This document contains no calculations or measurements, only machine-learned estimates of what each named method would give. Some random noise has been added.

Going by ML-estimated HSE06, the defect-pair binding energy for Sb at a site normally held by As immediately neighbouring the C_Ga substitutional defect in zinc-blende GaAs (remark: all defects neutral) should be 1.2 eV.
Q: What is the ML-estimated HSE06 binding energy (cost of moving the two defects far apart, all species neutral) for a defect pair in θ-Al2O3 with a single O vacancy next to an interstitial Cr atom? A: 3.96 eV.
The entry for a pair of adjacent defects in hexagonal La2O3 comprising a single Bi atom replacing O and a single Cr interstitial records the ML-estimated HSE06 defect binding energy (pair and separate parts all uncharged, positive means bound) as about 3.6 eV.
With ML-estimated HSE06, the pairwise binding energy for a pair of adjacent defects in fluorite CaF2 comprising a single H atom replacing F and the Co interstitial (remark: all defects neutral) is 4.6 eV.
The table lists the ML-estimated HSE06 defect-defect binding energy for the V_O defect as a nearest neighbour of substitutional Ta on the Y site in Y2O3 (remark: all defects neutral) as about 0.2 eV.
Going by ML-estimated HSE06, the pair dissociation energy (energy needed to split the neutral pair into isolated neutral defects) for SnO2 (P42/mnm) containing one As atom in place of a host O atom and Sc occupying one Sn site as nearest neighbours should be about 0.6 eV.
With ML-estimated HSE06, the pair binding energy for the nearest-neighbour pair of Se on the Sb sublattice and a single Pd interstitial in zinc-blende GaSb (remark: all defects neutral) is -0.1 eV.
Modelling one Nb atom in an interstitial position directly beside F at a site normally held by O in ZrSiO4 with ML-estimated HSE06, one finds that the defect binding energy (pair and separate parts all uncharged, positive means bound) is -0.6 eV.
The value we adopt for the ML-estimated HSE06 complex binding energy (sum of the two neutral formation energies minus that of the neutral pair) of one Fe atom in place of a host Sr atom and the Co interstitial on neighbouring sites in SrTiO3 is 1.7 eV.
As for the Sb_O substitutional defect adjacent to Ti at an interstitial site in Al2O3 (C2/m), the pair binding energy (energy of the isolated neutral defects minus that of the neutral pair) with ML-estimated HSE06 comes out at about 4.4 eV.
In ML-estimated HSE06, the pair binding energy (neutral charge states, negative if unbound) associated with 4H-SiC with substitutional Se on the C site sitting right next to the Cu_i defect is 0.1 eV.
With exchange and correlation described by ML-estimated HSE06, the pairwise binding energy for a defect pair in InGaAs2 (P-4m2) with one Ni atom in an interstitial position next to a vacant In site (remark: all defects neutral) is 2.7 eV.
Result for monoclinic ZrO2 containing an interstitial Co atom and a single Te atom replacing O as nearest neighbours (remark: all defects neutral), ML-estimated HSE06 level, defect-pair binding energy: -0.4 eV.
Our ML-estimated HSE06 estimate of the pair binding energy for the Al_Ga substitutional defect immediately neighbouring one Te atom in place of a host As atom in zinc-blende GaAs (remark: all defects neutral) is 0.6 eV.
